{"compound": "HgSO4", "space_group": "Cmcm", "method": "ML-DFT-r2SCAN", "average LO phonon energy [meV]": 34}
{"compound": "Li4SrP2", "space_group": "R-3m", "method": "ML-DFT-r2SCAN", "average LO phonon energy [meV]": 39}
{"compound": "Bi2(S2O5)(SO3)2", "space_group": "C2/c, no. 15", "method": "ML-DFT-r2SCAN", "average LO phonon energy [meV]": 40}
{"compound": "Ba3MgSn2Ge2O12", "space_group": "Pmmm", "method": "ML-DFT-r2SCAN", "average LO phonon energy [meV]": 59}
{"compound": "HgZnO2", "space_group": "C2/m, no. 12", "method": "ML-DFT-r2SCAN", "average LO phonon energy [meV]": 49}
{"compound": "Y2(CN2)3", "space_group": "R-3c, no. 167", "method": "ML-DFT-r2SCAN", "average LO phonon energy [meV]": 64}
{"compound": "Cs3Co(CN)6", "space_group": "P21/c, no. 14", "method": "ML-DFT-r2SCAN", "average LO phonon energy [meV]": 12}
{"compound": "NaGeS2", "space_group": "P2/m, no. 10", "method": "ML-DFT-r2SCAN", "average LO phonon energy [meV]": 30}
{"compound": "K2Fe6O9F2", "space_group": "Cc, no. 9", "method": "ML-DFT-r2SCAN", "average LO phonon energy [meV]": 56}
{"compound": "Sr2TmSbO6", "space_group": "P21/c", "method": "ML-DFT-r2SCAN", "average LO phonon energy [meV]": 61}
{"compound": "CaYNaTe3", "space_group": "Cmcm, no. 63", "method": "ML-r²SCAN+rVV10 and r²SCAN", "average LO phonon energy [meV]": 22}
{"compound": "Ga3BAs4", "space_group": "I-42m, no. 121", "method": "ML-DFT-r2SCAN", "average LO phonon energy [meV]": 37}